Estimates, from a fitted model

For each compound: ML-estimated Debye temperature [kelvins]; ML-estimated average atomic volume [Å³]; ML-estimated enthalpy of formation ΔH_f [eV/atom]; ML-estimated thermal conductivity [W/(cm K)]; ML-estimated point of fusion [K]
MgAs$_{5}$Cu$_{2}$Sb$_{3}$ = 250 24 -0.11 0.018 824
Ca$_{2}$ScWO$_{6}$ = 530 12.1 -3.14 0.031 2274
SrCo1.085Ni0.785As1.2P0.8 = 270 17.9 -0.74 0.14 1352
Ir$_{0.47}$Re$_{0.53}$ = 450 14.2 -0.29 0.73 3002
CeCuAs$_{2}$ = 270 20 -0.94 0.073 1541
Ho2MnGe2 = 300 20 -0.79 0.021 1805
VFeS$_{3}$ [C2/m] = 320 17.0 -0.82 0.032 1323
InSnPd = 230 21 -0.49 0.44 978
CrGe$_{0.3}$Si$_{0.7}$Te$_{3}$ = 220 27 -0.30 0.012 1026
manganese dihydride = 530 7.6 -0.12 0.13 1032
SrHgBN [P4/nmm] = 230 18.1 -0.74 0.060 1201
B$_{2}$S = 910 10.7 -0.43 0.8 1909
Fe$_{2.4}$Ni$_{0.6}$B = 510 9.7 -0.22 0.13 1497
KYbAs$_{2}$ = 200 27 -0.94 0.016 1300
Cd$_{2}$V$_{2}$Sb$_{2}$OF$_{2}$ [I4/mmm] = 220 17.2 -1.41 0.017 1240
SrTcS3 = 310 21 -1.33 0.017 1504
Nb$_{0.2}$Mo$_{0.8}$Si$_{2}$ = 730 13.7 -0.46 0.22 2187
GaMgPt$_{5}$ = 280 15.1 -0.59 0.30 1635
GdSiHg = 240 22 -0.60 0.035 1527
MnGa$_{0.28}$Al$_{0.72}$Ge = 390 15.2 -0.24 0.09 1151
BaAl$_{1.97}$Ga$_{0.03}$O$_{4}$ = 430 14.9 -3.44 0.029 2051
Sr0.4Ca0.6Co1.92As2 = 270 17.3 -0.63 0.13 1390
GaPt$_{5}$Sn$_{2}$ = 220 16.5 -0.60 0.13 1373
Au0.1Pd0.9Te2 = 210 24 -0.29 0.15 989